# Learned estimates of DFT results for known or invented materials

## Hf3Sc2CrIn in #5
ML-r²SCAN results
free-carrier plasma frequency: 1.7 eV

## Y2IrPt3Ga4 in #115
ML-r²SCAN results
free-carrier plasma frequency: 4.4 eV

## AlNiRuZn in F-43m
ML-r²SCAN results
free-carrier plasma frequency: 5.4 eV

## Fe2Ir7 in #162
ML-r²SCAN results
free-carrier plasma frequency: 4.3 eV